Output of a DFT surrogate for materials that may not exist (not first-principles results).

ML-r2SCAN meta-GGA run on amorphous indium-hafnium-silicon-selenium (13 at.% In, 11 at.% Hf, 18 at.% Si and 58 at.% Se) (remark: a learned potential made the glass) finished: static dielectric constant = 12.8
ML-r2SCAN+rVV10 run on a-Ta-Si-Zr-O (cation ratio Ta:Si:Zr = 60:34:6) (remark: a learned potential made the glass) finished: Young's modulus = 80 GPa
ML-r2SCAN meta-GGA run on IrSi3As3 [P1] finished: hole mass = 0.43 m_e
ML-HSE06 + spin-orbit coupling run on Ga0.75In0.25As/In0.75Al0.25As0.5P0.5 heterostructure on GaAs(001) (remark: this method failed a lab check) finished: hole barrier from the first layer into the second = 0.27 eV
ML-r2SCAN+rVV10 run on SnSi17Se36 [P-6m2] finished: shear modulus = 14.2 GPa
ML-r2SCAN meta-GGA run on Hf2CuAu3In2 [P-4m2], (112) surface finished: work function = 4.42 eV
ML-r2SCAN+rVV10 run on P4/mmm CuAu(001) on P63/mmc Ru(0001), fit 2 (remark: this method failed a lab check) finished: work of separation = 4.21 J/m²
ML-r2SCAN+rVV10 run on Mg5Bi3C2 [P-3m1] finished: formation energy = -0.15 eV/atom
ML-r2SCAN, from the Fermi surface run on Sr13Al14 [C2/m] finished: mean plasma frequency = 1.63 eV
ML-RPBE run on Ca8Rh16Al31 [Cm], (51-2) surface finished: adsorption energy of OH by RPBE = -1.52 eV
ML-r2SCAN with HSE06 band edges run on CaAs2 [P21/c], carbon atom occupying an arsenic lattice site (C_{As}) (remark: further charges may be stable) finished: transition level above valence band (0/-1) = 0.24 eV
ML-r2SCAN meta-GGA run on Hf2TaC3 [P-3m1] (remark: without LO-TO splitting) finished: highest zone-center phonon = 691 cm-1
ML-r2SCAN meta-GGA run on CoInP [Pnma] finished: formation energy = -0.20 eV/atom
ML-r2SCAN meta-GGA run on amorphous SiO2/HfO2 with a mixed-oxide dipole layer (50% Lu, 50% Mg) (remark: a learned potential made the glass; this method failed a lab check; the HfO2 is largely crystalline) finished: threshold shift = -0.292 V
ML-r2SCAN meta-GGA run on BaFe2BSe4(001) surface [I-42m] finished: ionization potential = 4.64 eV
ML-r2SCAN with HSE06 band edges run on CoIn2 on Ge(111) (remark: this method failed a lab check) finished: electron barrier = 0.66 eV
ML-r2SCAN with HSE06 band edges run on Y3ONS2 [C2/m], zirconium atom occupying an yttrium lattice site (Zr_{Y}) (remark: further charges may be stable) finished: transition level above valence band (+1/0) = 3.08 eV
ML-r2SCAN meta-GGA run on Si7Ni16Ge15Sb8Mo7 [P4/nmm], neutral antimony vacancy (V_{Sb}), Sb-rich finished: formation energy = 1.52 eV
ML-r2SCAN meta-GGA run on LaMn9Si4 [R3m] finished: predicted band gap = 0.00 eV
ML-r2SCAN meta-GGA run on La7Nb3W4O30 [I-4m2] finished: electronic permittivity = 3.77
ML-r2SCAN with HSE06's shift run on amorphous lanthanum-antimony-selenium (10 at.% La, 21 at.% Sb and 69 at.% Se) (remark: a learned potential made the glass; this method failed a lab check) finished: predicted Tauc gap = 1.40 eV
an ML model of a dielectric-dependent hybrid + spin-orbit coupling run on β-Al0.75Ga1.25O3/β-AlGaO3 on β-Al0.75In0.5Ga0.75O3(001) (remark: this method failed a lab check) finished: hole barrier from the first layer into the second = 0.07 eV
ML-r2SCAN+rVV10 with HSE06 band edges run on AlGeSbS5 [Pnnm], interstitial sulfur (S_{i}), optimal growth conditions for forming the defect (remark: further charges may be stable) finished: formation energy with Fermi level in mid gap = 1.19 eV
ML-r2SCAN+rVV10 run on Sc2TaS5 [P-1] finished: predicted band gap = 0.00 eV